Estimated by a model fitted to DFT

- Ge(110) grown on SmSF(001): surrogate r2SCAN+rVV10 ideal work of separation (W_sep) 0.8 J m-2
- C(111) (diamond type)/Zn(0001) interface: surrogate r2SCAN+rVV10 (remark: this method failed its lab check) separation work 0.7 J m-2
- YRh2(100) grown on RbSmO2(10-14): surrogate r2SCAN+rVV10 (remark: this method failed a lab check: work of separation) ideal work of separation (W_sep) 1.5 J m-2
- LaZn5(10-10) grown on TiH2(101): surrogate r2SCAN+rVV10 ideal work of separation (W_sep) 1.6 J m-2
- P63/mmc Dy(0001) on P-3m1 CaZn2P2(0001): surrogate r2SCAN+rVV10 (remark: this method failed a lab check: work of separation) ideal work of separation (W_sep) 2.2 J m-2
- PtGe(001) grown on Al(100): surrogate r2SCAN+rVV10 ideal work of separation (W_sep) 2.1 J m-2
- wurtzite-structured GaN(11−20)/CuZn(110) interface: surrogate r2SCAN+rVV10 (remark: this method failed its lab check) separation work 1.6 J m-2
- V-terminated A15-structured V3Si(001)/Ni(111) interface: surrogate r2SCAN+rVV10 (remark: this method has passed no lab check, and failed one on pairs that react) separation work 4.3 J m-2
- P42/mnm SnO2(101) on I-42d AgInSe2(101): surrogate r2SCAN+rVV10 ideal work of separation (W_sep) 0.8 J m-2
- CuS2(100) grown on tetragonal BaTiO3(100): surrogate r2SCAN+rVV10 (remark: this method failed a lab check: work of separation) ideal work of separation (W_sep) 0.7 J m-2
- β-W(111) grown on fcc Co(100): surrogate r2SCAN+rVV10 ideal work of separation (W_sep) 5 J m-2
- Zr(0001) grown on AlP(110): surrogate r2SCAN+rVV10 (remark: this method failed a lab check: work of separation) ideal work of separation (W_sep) 2.6 J m-2
- MoP(0001) grown on MgB2(10-11): surrogate r2SCAN+rVV10 ideal work of separation (W_sep) 4.6 J m-2
- V3Ge(110) grown on LaCuO3(10-14): surrogate r2SCAN+rVV10 ideal work of separation (W_sep) 6.2 J m-2
- LaRh(001) grown on Fe(111): surrogate r2SCAN+rVV10 ideal work of separation (W_sep) 2.8 J m-2
- Ga(100) grown on Au(111): surrogate r2SCAN+rVV10 ideal work of separation (W_sep) 1.8 J m-2
- NdN(100) grown on Rh2O3(100): surrogate r2SCAN+rVV10 ideal work of separation (W_sep) 3.3 J m-2
- AuSn4(001) grown on NiMnSb(110): surrogate r2SCAN+rVV10 ideal work of separation (W_sep) 1.5 J m-2
- YbPd(110) grown on KMgF3(100): surrogate r2SCAN+rVV10 (remark: this method failed a lab check: work of separation) ideal work of separation (W_sep) 0.9 J m-2
- CoSn2(110) grown on ScSi(111): surrogate r2SCAN+rVV10 ideal work of separation (W_sep) 1.7 J m-2
- Fm-3m TaC(100) on P-3m1 Ce2N2Se(01-11): surrogate r2SCAN+rVV10 (remark: this method failed a lab check: work of separation) ideal work of separation (W_sep) 1.4 J m-2
- CoSi(110) grown on Nb3Te(110): surrogate r2SCAN+rVV10 ideal work of separation (W_sep) 5 J m-2
- P-3m1 NiTe2(0001) on P-3m1 MgBe2N2(0001): surrogate r2SCAN+rVV10 (remark: this method failed a lab check: work of separation) ideal work of separation (W_sep) 0.4 J m-2
- Ni3Sn4(100) grown on MgGeP2(110): surrogate r2SCAN+rVV10 (remark: this method failed a lab check: work of separation) ideal work of separation (W_sep) 2 J m-2
- Zr2InN(0001) grown on Ga(111): surrogate r2SCAN+rVV10 ideal work of separation (W_sep) 3.5 J m-2
- Ta2B(001) grown on K(100): surrogate r2SCAN+rVV10 ideal work of separation (W_sep) 1.1 J m-2
- CaCO3(10-14) grown on Na2PtO2(011): surrogate r2SCAN+rVV10 ideal work of separation (W_sep) 0.8 J m-2
- P63/mmc PdTe(10-10) on I4/mmm WSi2(101): surrogate r2SCAN+rVV10 ideal work of separation (W_sep) 1.7 J m-2
- TiSe(10-10) grown on TaC(100): surrogate r2SCAN+rVV10 ideal work of separation (W_sep) 1 J m-2
- V3Ge(110) grown on AgInO2(01-12): surrogate r2SCAN+rVV10 (remark: this method failed a lab check: work of separation) ideal work of separation (W_sep) 3.5 J m-2
- TiSi2(010) (Fddd) grown on MgPdF6(0001): surrogate r2SCAN+rVV10 (remark: this method failed a lab check: work of separation) ideal work of separation (W_sep) 4.1 J m-2
- K(110) on CoSi(110) (FeSi structure): surrogate r2SCAN+rVV10 (remark: this method has passed no lab check, and failed one on pairs that react) separation work 1.3 J m-2